Estimates for ideal, clean interfaces

Compound  Theory  Remark  Work of separation [J/m²]
Bi(0001) on Cu2O(111) (cuprite structure)  surrogate r2SCAN+rVV10  this method failed a lab check: a work of adhesion's change between two substrates  0.84
P212121 BaSiO3(001) on Pbcn AlTaO4(001)  surrogate r2SCAN+rVV10  -  1.3
cubic HfW2(110)/rhombohedral neodymium aluminate (10-14) stack  surrogate r2SCAN+rVV10  this method failed a lab check: work of separation  2.68
hexagonal Ti3Se4(10-10)/trigonal neodymium oxysulfide (0001) stack  surrogate r2SCAN+rVV10  this method failed a lab check: work of separation  1.07
tetragonal tungsten disilicide (001)/orthorhombic SrNbO3(010) stack  surrogate r2SCAN+rVV10  -  2.2
tetragonal titanium hydride (101)/hexagonal neodymium(0001) stack  surrogate r2SCAN+rVV10  -  1.85
orthorhombic lanthanum yttrium oxide (001)/tetragonal cadmium tin arsenide (110) stack  surrogate r2SCAN+rVV10  -  1.27
cubic YbIn(111)/trigonal CaMg2Sb2(10-11) stack  surrogate r2SCAN+rVV10  this method failed a lab check: work of separation  1.03
cubic TiW(100) [bcc (100)]/hexagonal titanium(0001) stack  surrogate r2SCAN+rVV10  -  4.2
I4/mmm Pt2Si(100) on Pm-3m FeNi3(110)  surrogate r2SCAN+rVV10  -  3.53
cubic YPt2(110)/monoclinic zirconium tritelluride (10-1) stack  surrogate r2SCAN+rVV10  -  1.7
rhombohedral bismuth ferrite (11-20)/tetragonal HgCdTe2(100) [zincblende (110)] stack  surrogate r2SCAN+rVV10  -  0.57
cubic nickel disilicide (111)/hexagonal tungsten diselenide (0001) stack  surrogate r2SCAN+rVV10  this method failed a lab check: work of separation  0.36
tetragonal Nb3Si2(100)/cubic palladium(100) stack  surrogate r2SCAN+rVV10  -  4.78
P63/mmc AuSn(10-11) on Fm-3m Pt(111)  surrogate r2SCAN+rVV10  -  2.94
cerium(111)/dinickel silicide (101) interface  surrogate r2SCAN+rVV10  this method has passed no lab check, and failed one on pairs that react  3.43